Formula	Symmetry	Functional	Valence-band spin splitting Δv [meV]
Ra2HfTiO2F8	P-1	ML-r2SCAN + spin-orbit coupling	0.00
monoclinic In₂FrRbO₂	Cm, No. 8	ML-r2SCAN + spin-orbit coupling	2.34
triclinic AlLiBr₃Cl	P1, No. 1	ML-r2SCAN + spin-orbit coupling	2.41
monoclinic SrCsPSe₄	P2₁/m, No. 11	ML-r2SCAN + spin-orbit coupling	0.00
orthorhombic CdCs₂P₂O₇	Pnma, No. 62	ML-r2SCAN + spin-orbit coupling	0.00
monoclinic TaRhO₄	P2/c, No. 13	ML-r2SCAN + spin-orbit coupling	0.00
rhombohedral CrAuS₂	R3m, No. 160	ML-r2SCAN + spin-orbit coupling	3.13
cubic Rb₂Ge₃S₆Cl₁₄	F-43m, No. 216	ML-r2SCAN + spin-orbit coupling	0.00
tetragonal Ba₄SbAsBr₂	P-4b2, No. 117	ML-r2SCAN + spin-orbit coupling	0.00
orthorhombic Y₂O₂Te	Pnnm, No. 58	ML-r2SCAN + spin-orbit coupling	0.00
triclinic CuLiRbSb₂Cl₉	P-1, No. 2	ML-r2SCAN + spin-orbit coupling	0.00
rhombohedral Zn₄KAsP₂	R-3m, No. 166	ML-r2SCAN + spin-orbit coupling	0.00
monoclinic C₁₄H₂₀BO	P2₁/m, No. 11	ML-r2SCAN + spin-orbit coupling	0.00
monoclinic HfAg₄S₄	P2₁/c, No. 14	ML-r2SCAN + spin-orbit coupling	0.00
Li2NiSiO4	Pc	ML-r2SCAN + spin-orbit coupling	0.13
double perovskite TaYSr₂O₆	-	ML-r2SCAN + spin-orbit coupling	0.00
orthorhombic La₂LiHTe₃	Pna2₁, No. 33	ML-r2SCAN + spin-orbit coupling	0.53
hexagonal SnAuSc₃O₇	P6₃, No. 173	ML-r2SCAN + spin-orbit coupling	9.60
monoclinic Gd₂NaCsO₄	C2, No. 5	ML-r2SCAN + spin-orbit coupling	2.73
monoclinic CrK₄O₅	C2/c, No. 15	ML-r2SCAN + spin-orbit coupling	0.00
MgY2Se4	Fd-3m	ML-r2SCAN + spin-orbit coupling	0.00
monoclinic In₂Fr₂As₂O	C2/m, No. 12	ML-r2SCAN + spin-orbit coupling	0.00
Li2HgSnSe4	I-42m	ML-r2SCAN + spin-orbit coupling	0.23
monoclinic Bi₆Sr₄S₁₃	P2₁/m, No. 11	ML-r2SCAN + spin-orbit coupling	0.00